Estimates, from a fitted model

For each compound: ML-estimated Debye temperature Θ_D [kelvins]; ML-estimated bulk modulus [GPa]; ML-estimated volume per atom [Å^3]; ML-estimated thermal conductivity k [W/mK]; ML-estimated formation enthalpy per atom [eV per atom]
LaO is 360 129 17.13 42.8 -3.1
H5Bi2P2SO6 is 250 31.5 13.10 1.05 -1.3
YNiAsO is 310 106 15.48 4.09 -2.0
Cr1.1737In0.0363Te2 is 200 42.0 24.9 1.89 -0.38
Mn9S8 is 310 59 19.74 4.92 -1.0
Sr2Cd3P2O2 is 270 68 19.45 1.99 -1.4
ScAsRu is 380 156 16.21 12.5 -1.0
hexagonal ZrPbSe2 (P-6m2) is 170 55 25.5 6.7 -1.2
GdPd4As2 is 220 125 17.03 7.6 -0.78
Nb0.3Ta0.7AlNi2 is 290 184 13.28 11.9 -0.44
Pr4RhAg is 160 49.1 28.0 1.74 -0.39
SrMg1.09Ga0.91 is 260 34.0 28.6 14.7 -0.31
Re7Co3 is 400 332 13.53 26.4 -0.05
Nb20.2Mo0.2Ru5.7Ge3.9 is 410 222 16.58 13.3 -0.34
ordered Rb0.5Na0.5Br is 170 16.3 33.9 1.43 -1.9
La12AlPd7 is 160 53 27.9 1.06 -0.68
BrSSc is 240 25.5 25.3 3.97 -2.1
Li2SrGeSe4 is 240 35.9 23.9 1.54 -1.3
Ge2O8Sr2Ti is 360 81 14.37 1.83 -2.8
NaLa(MoO3)2 is 470 158 12.26 7.9 -2.5
LaFePO0.6F0.4 is 350 97 16.95 3.10 -2.2
Co4Te3HO11 is 320 63 13.01 1.62 -1.2
Sr2CuTe0.87W0.13O6 is 390 129 12.47 2.60 -2.2
Nb2MgC is 480 150 15.29 29.2 -0.44